MnPtTeO6 in P-31c, at 300 K by ML-r2SCAN+U → tunnelling percent of conductivity 1.9
Sc2CF2 in R-3m, at a temperature of 300 K by ML-r2SCAN+rVV10 → tunnelling percent of conductivity 1.5
RaTiO3 in P2_1/m, at a temperature of 300 K by ML-DFT-r2SCAN → tunnelling percent of conductivity 10.1
NaCaNiSiN3 in C2/m, at a temperature of 300 K by ML-DFT-r2SCAN → tunnelling percent of conductivity 4.7
MnZrRuO6 in P-31c, at 300 K by ML-r2SCAN+U → tunnelling percent of conductivity 9.0
Mg3Be4ZnSe8 in I-42d, at a temperature of 300 K by ML-r2SCAN+rVV10 → tunnelling percent of conductivity 1.8
Mg2AlSb3Te4S4 in Pc, at 300 K by ML-r2SCAN+rVV10 → tunnelling percent of conductivity 9.4
Pr3V6FeO21 in P6_3/mmc, at a temperature of 300 K by ML-r2SCAN+U → tunnelling percent of conductivity 37.9
Mg2NiSbP in P3m1, at a temperature of 300 K by ML-DFT-r2SCAN → tunnelling percent of conductivity 7.3
Hf3WN6 in R3, at a temperature of 300 K by ML-DFT-r2SCAN → tunnelling percent of conductivity 4.4
AcRhCrO6 in P-31c, at a temperature of 300 K by ML-DFT-r2SCAN → tunnelling percent of conductivity 6.5
Ba3SeS2 in C2/c, at 300 K by ML-r2SCAN+rVV10 → tunnelling percent of conductivity 3.1